At the ML-r2SCAN+rVV10 level, a Mo4O11(01-12) slab in R-3m shows a WF of 6.0 eV.
According to ML-DFT-r2SCAN, the (111) surface of La2Dy3Fe2 in C2/c has a WF of 2.7 eV.
According to ML-r2SCAN+rVV10, the (100) surface of Yb2NiHg in Fm-3m has a WF of 3.5 eV.
According to ML-DFT-r2SCAN, a NiOs4(001) slab in P-1 has a WF of 4.9 eV.
At the ML-DFT-r2SCAN level, a BaZnSn3(100) slab in I4mm shows a WF of 3.6 eV.
According to ML-DFT-r2SCAN, a Mg5Al6(131) slab in Cmmm has a WF of 3.9 eV.
At the ML-DFT-PBEsol level, an InMo3N5(132) slab in Cmcm shows a WF of 4.6 eV.
At the ML-DFT-r2SCAN level, the (104) surface of K13As2 in P-1 shows a WF of 2.2 eV.
According to ML-DFT-r2SCAN, a NaAl2Ge2(10-11) slab in P-3m1 has a WF of 3.8 eV.
At the ML-DFT-r2SCAN level, the (321) surface of Fe6AlSn in Pm-3 shows a WF of 4.2 eV.
According to ML-DFT-r2SCAN, a Ti2AlB6(0001) slab in P6/mmm has a WF of 4.6 eV.
According to ML-r2SCAN+rVV10, a Cs2Zn(001) slab in Pmmm has a WF of 2.0 eV.